Approximate values from a learned model for real and hypothetical materials (not simulated directly):

At the ML-r2SCAN shifted to the HSE06 gap with spin–orbit coupling level, Mg₂ZnWO₆ (Pmmn) shows a direct absorption edge (α = 1 μm⁻¹) of 4.20 eV.
At the ML-r2SCAN+U shifted to the HSE06 gap level, LiMg₂VP₂O₁₀ (P3₁21) shows a direct absorption edge (α = 1 μm⁻¹) of 3.81 eV.
At the ML-r2SCAN+rVV10 shifted to the HSE06 gap level, Lu₄Co₃H₈IO₈ (P2₁/m) shows a direct absorption edge (α = 1 μm⁻¹) of 3.69 eV.
According to ML-r2SCAN+rVV10 shifted to the HSE06 gap, KH (Pm-3m) has a direct absorption edge (α = 1 μm⁻¹) of 4.64 eV.
At the ML-r2SCAN+rVV10 shifted to the HSE06 gap level, Ni2Te3PtO12 (P-4) shows a direct absorption edge (α = 1 μm⁻¹) of 2.17 eV.
According to ML-r2SCAN+rVV10 shifted to the HSE06 gap, AlBO₂F₂ (Pm) has a direct absorption edge (α = 1 μm⁻¹) of 9.02 eV.
At the ML-r2SCAN shifted to the HSE06 gap level, CaSc₂HfO₆ (P2₁/c) shows a direct absorption edge (α = 1 μm⁻¹) of 6.17 eV.
According to ML-r2SCAN+rVV10 shifted to the HSE06 gap, C₁₅H₁₇BO₂Ir (P1̄) has a direct absorption edge (α = 1 μm⁻¹) of 3.12 eV.
According to ML-r2SCAN+rVV10 shifted to the HSE06 gap, PbSnBr₄ (C2/m) has a direct absorption edge (α = 1 μm⁻¹) of 3.18 eV.
At the ML-r2SCAN+rVV10 shifted to the HSE06 gap level, LaO(VO₃) (Pcca) shows a direct absorption edge (α = 1 μm⁻¹) of 4.77 eV.
At the ML-r2SCAN+rVV10 shifted to the HSE06 gap level, La₃N₂Cl₃ (P3₂21) shows a direct absorption edge (α = 1 μm⁻¹) of 3.53 eV.
At the ML-r2SCAN+rVV10 shifted to the HSE06 gap level, germanium monosulfide (GeS) (P2₁/c) shows a direct absorption edge (α = 1 μm⁻¹) of 1.57 eV.